Estimated by a model fitted to DFT

Q: What does ML-estimated r²SCAN+rVV10 give for cubic Na(100)/orthorhombic OsP2(101) (remark: this method failed a lab check: work of separation)?
A: The interfacial work of separation is 1.4 J/m2.

Q: What does ML-estimated r²SCAN+rVV10 give for W(110) on TaB(101) (CrB structure) (remark: this method has passed no lab check, and failed one on pairs that react)?
A: The interfacial work of separation is 4.8 J/m2.

Q: What does ML-estimated r²SCAN+rVV10 give for cubic ThO2(111)/orthorhombic Ta3N5(001)?
A: The interfacial work of separation is 1.4 J/m2.

Q: What does ML-estimated r²SCAN+rVV10 give for I4/mcm Hf2Si(211) on Cmcm BaPd(010)?
A: The interfacial work of separation is 1.6 J/m2.

Q: What does ML-estimated r²SCAN+rVV10 give for Im-3m W(110) on F-43m InSb(100) (remark: this method failed a lab check: work of separation)?
A: The interfacial work of separation is 2.6 J/m2.

Q: What does ML-estimated r²SCAN+rVV10 give for orthorhombic Mo2C(010)/tetragonal GeO2(110) (remark: this method failed a lab check: work of separation)?
A: The interfacial work of separation is 2.1 J/m2.

Q: What does ML-estimated r²SCAN+rVV10 give for Ca(001) deposited on NiGe(210) (remark: this method has passed no lab check, and failed one on pairs that react)?
A: The interfacial work of separation is 2.3 J/m2.

Task: estimate the ML-estimated r²SCAN+rVV10 result for Pm-3m YbIn(100) on P-31m SrSb2O6(10-12) (remark: this method failed a lab check: work of separation).
Answer: interfacial work of separation 2.7 J/m2

Q: What does ML-estimated r²SCAN+rVV10 give for Pm-3m HfIr3(111) on Fm-3m LaBi(100)?
A: The interfacial work of separation is 2.5 J/m2.

Task: estimate the ML-estimated r²SCAN+rVV10 result for cubic Cu(110)/hexagonal AlB2(0001).
Answer: interfacial work of separation 3.3 J/m2

Q: What does ML-estimated r²SCAN+rVV10 give for Sr(001) deposited on B-terminated MgB2(10−14) (remark: this method has passed no lab check, and failed one on pairs that react)?
A: The interfacial work of separation is 1.7 J/m2.

Task: estimate the ML-estimated r²SCAN+rVV10 result for Pm-3m LuMg(100) on R-3m CdCl2(0001) (remark: this method failed a lab check: work of separation).
Answer: interfacial work of separation 1.9 J/m2

Q: What does ML-estimated r²SCAN+rVV10 give for Ir(001) on TiSi2(111) (C54 structure) (remark: this method has passed no lab check, and failed one on pairs that react)?
A: The interfacial work of separation is 5.1 J/m2.

Q: What does ML-estimated r²SCAN+rVV10 give for cubic Ir(100)/cubic K2Te(111) (remark: this method failed a lab check: work of separation)?
A: The interfacial work of separation is 1.3 J/m2.

Task: estimate the ML-estimated r²SCAN+rVV10 result for Ta(110) on Si-ended CoSi(111) (FeSi structure) (remark: this method has passed no lab check, and failed one on pairs that react).
Answer: interfacial work of separation 4.7 J/m2

Task: estimate the ML-estimated r²SCAN+rVV10 result for Cmcm DyCl3(010) on P21/c LaTaO4(100).
Answer: interfacial work of separation 0.5 J/m2

Task: estimate the ML-estimated r²SCAN+rVV10 result for hexagonal TaS2(0001)/trigonal SrZn2P2(0001) (remark: this method failed a lab check: work of separation).
Answer: interfacial work of separation 0.5 J/m2

Q: What does ML-estimated r²SCAN+rVV10 give for I-42d CuGaSe2(101) on I-42d ZnCN2(110)?
A: The interfacial work of separation is 1.1 J/m2.

Task: estimate the ML-estimated r²SCAN+rVV10 result for Be(0001) deposited on NiSi(210) (remark: this method has passed no lab check, and failed one on pairs that react).
Answer: interfacial work of separation 3 J/m2

Q: What does ML-estimated r²SCAN+rVV10 give for P-3m1 Ta2C(0001) on P-3m1 MgAl2C2(0001) (remark: this method failed a lab check: work of separation)?
A: The interfacial work of separation is 2.8 J/m2.

Q: What does ML-estimated r²SCAN+rVV10 give for cubic PtSn2(110)/cubic InSb(110) (remark: this method failed a lab check: work of separation)?
A: The interfacial work of separation is 1 J/m2.

Task: estimate the ML-estimated r²SCAN+rVV10 result for hexagonal Co(0001)/cubic Na2O(110) (remark: this method failed a lab check: work of separation).
Answer: interfacial work of separation 1.2 J/m2

Q: What does ML-estimated r²SCAN+rVV10 give for cubic Ta3Al2C(100)/cubic MgCu2(100)?
A: The interfacial work of separation is 3.6 J/m2.

Q: What does ML-estimated r²SCAN+rVV10 give for orthorhombic Ag2O3(010)/orthorhombic GeSe(001)?
A: The interfacial work of separation is 2.9 J/m2.